Estimated by a model fitted to DFT

bcc molybdenum (111) covered by B2 HoMg (100) was studied in surrogate r²SCAN+rVV10, where its ideal work of separation (W_sep) equals 3.49 J/m².
bcc tantalum (111) covered by hexagonal zirconium (0001) was studied in surrogate r²SCAN+rVV10, where its ideal work of separation (W_sep) equals 4.28 J/m².
trigonal gallium arsenate (0001) covered by hexagonal tungsten diselenide (0001) was studied in surrogate r²SCAN+rVV10, where its ideal work of separation (W_sep) equals 0.39 J/m².
cubic barium sulfide (100) covered by C15 ScNi2 (100) was studied in surrogate r²SCAN+rVV10 (remark: this method failed a lab check: work of separation), where its ideal work of separation (W_sep) equals 1.18 J/m².